Machine-learning estimates, not calculations

When migration of interstitial Ta in Ge (Fd-3m) (diamond-cubic, charge +3) is calculated with ML-predicted HSE06, the hopping barrier for long-range diffusion is 1.42 eV.

When Se on F moving with a neighbouring V_F [-2] in fluorite CaF2 is calculated with ML-predicted r2SCAN, the rate-limiting migration barrier is 3.13 eV.

We ran estimated r2SCAN on P atom at an interstitial site [+1] in wurtzite AlN and found that its migration barrier is 1.24 eV.

When interstitial vanadium diffusion in tetragonal tin monoxide (P4/nmm) (q=+4) is calculated with ML-predicted HSE, the migration barrier is 1.1 eV.